- CsY(SeO4)2 (space group P-3): ML-r²SCAN electron polaron mass 1.63 m_e
- LaScNi2P2 (space group P-3m1): ML-r²SCAN cohesive energy 5.25 eV/atom
- LiLaSi (space group P4/nmm): ML-r²SCAN hydrostatic bulk modulus 50 GPa
- Ta5V6Pd (space group P-3m1): ML-r²SCAN permittivity at 633 nm (ε2) 27.1
- Ba3(PN2)2 (space group Immm): ML-r²SCAN cohesive energy 4.44 eV/atom
- HfTiBiP (space group P-3m1, No. 164): ML-r²SCAN bulk over shear modulus 1.68
- TiWSi (space group Pnma), (001) surface: ML-r²SCAN tensile surface stress averaged over directions 2.64 N/m
- SrMg3Pt2 (space group P6/mmm, No. 191): ML-r²SCAN daylight through a 10 nm film 42.8 %
- AgBrF (space group C2/c, No. 15): ML-r²SCAN hole density of states mass 2.96 m_e
- HgDyPS (space group R3m, No. 160), T = 300 K: ML-r2SCAN+rVV10 median speed (heat carriers) 1.86 km/s
- CaMn(AlO3)2 (space group R-3): ML-HSE06, on the structure from r2SCAN+U, of the electrons alone, at long wavelengths birefringence 0.234
- TeB (space group Cmcm): ML-r²SCAN mean phonon frequency 353 cm-1